Machine-learning estimates, not calculations

Calculations on Cmcm ScGe(010) on F-43m Li2AgSb(110) with ML-estimated r2SCAN+rVV10 (remark: this method failed a lab check: work of separation) yield a work of interfacial separation of 1.17 J/m2.

With ML-estimated r2SCAN+rVV10, we obtain for zirconia(210) [Pca21] covered by hafnium oxide (210) [Pca21] a work of interfacial separation of 2.26 J/m2.

With ML-estimated r2SCAN+rVV10, we obtain for CaCd2As2(0001) [P-3m1] covered by silicon(111) [Fd-3m] a work of interfacial separation of 1.63 J/m2.

Calculations on a film of calcium(001) on Mo-terminated trimolybdenum silicide (110) with ML-estimated r2SCAN+rVV10 (remark: this method has passed no lab check, and failed one on pairs that react) yield a work of separation (WoS) of 2.32 J/m2.

Calculations on Pnnm PtGe2(110) on I-42d MgSiAs2(001) with ML-estimated r2SCAN+rVV10 (remark: this method failed a lab check: work of separation) yield a work of interfacial separation of 1.24 J/m2.

Calculations on Pnma Cs2S(100) on Pnna GeAsSe(001) with ML-estimated r2SCAN+rVV10 yield a work of interfacial separation of 0.31 J/m2.

With ML-estimated r2SCAN+rVV10, we obtain for P213 PdGa(100) on Fd-3m Gd2Ti2O7(100) (remark: this method failed a lab check: work of separation) a work of interfacial separation of 1.02 J/m2.

With ML-estimated r2SCAN+rVV10, we obtain for a film of silver(001) on niobium nitride (110) (remark: this method has passed no lab check, and failed one on pairs that react) a work of separation (WoS) of 2.2 J/m2.

Calculations on molybdenum diphosphide (010) [Cmc21] covered by palladium silicide (10-10) [P-62m] with ML-estimated r2SCAN+rVV10 yield a work of interfacial separation of 2.14 J/m2.

Calculations on Pm-3n Mo3Si(110) on Pnnm FeP2(010) with ML-estimated r2SCAN+rVV10 (remark: this method failed a lab check: work of separation) yield a work of interfacial separation of 3.94 J/m2.

Calculations on La(001) on TiSi2(111) (C54 structure) with ML-estimated r2SCAN+rVV10 (remark: this method has passed no lab check, and failed one on pairs that react) yield a work of separation (WoS) of 2.65 J/m2.

With ML-estimated r2SCAN+rVV10, we obtain for P63/mmc Zn(0001) on I-42d ZnGeAs2(110) (remark: this method failed a lab check: work of separation) a work of interfacial separation of 0.88 J/m2.

Calculations on Nb3B4(001) [Immm] covered by thorium(100) [Fm-3m] with ML-estimated r2SCAN+rVV10 yield a work of interfacial separation of 3.34 J/m2.

Calculations on Ir(001) on YF3(111) (β-YF3 structure) with ML-estimated r2SCAN+rVV10 (remark: this method failed a lab check: a work of adhesion's change between two substrates) yield a work of separation (WoS) of 0.66 J/m2.

With ML-estimated r2SCAN+rVV10, we obtain for I4/mcm Ta2Ni(101) on I4/mmm ZrAl3(001) a work of interfacial separation of 3.99 J/m2.

Calculations on Pm-3m TmMg(110) on P63/mmc Hf2S(10-10) with ML-estimated r2SCAN+rVV10 yield a work of interfacial separation of 2.08 J/m2.

Calculations on YGe3(010) [Cmcm] covered by palladium diarsenide (100) [Pa-3] with ML-estimated r2SCAN+rVV10 yield a work of interfacial separation of 2.3 J/m2.

Calculations on Fm-3m CaSe(100) on P-3m1 SrZn2As2(10-11) with ML-estimated r2SCAN+rVV10 yield a work of interfacial separation of 0.75 J/m2.

Calculations on P6/mmm TiB2(0001) on P63/mmc ZrNi3(10-11) with ML-estimated r2SCAN+rVV10 yield a work of interfacial separation of 5.61 J/m2.

Calculations on hafnium tritelluride (001) [P21/m] covered by tantalum(110) [Im-3m] with ML-estimated r2SCAN+rVV10 yield a work of interfacial separation of 2.11 J/m2.

Calculations on P21/m PbTi3O7(100) on Pnma GdAlO3(001) with ML-estimated r2SCAN+rVV10 yield a work of interfacial separation of 1.78 J/m2.

Calculations on I4/m Ti5Se4(110) on P4/nmm InBi(001) with ML-estimated r2SCAN+rVV10 yield a work of interfacial separation of 0.52 J/m2.

With ML-estimated r2SCAN+rVV10, we obtain for Nb3Pt(100) [Pm-3n] covered by Cu3Al(001) [Pmmn] a work of interfacial separation of 3.84 J/m2.

Calculations on niobium nitride (100) [Fm-3m] covered by cobalt monoboride (001) [Pnma] with ML-estimated r2SCAN+rVV10 yield a work of interfacial separation of 3.13 J/m2.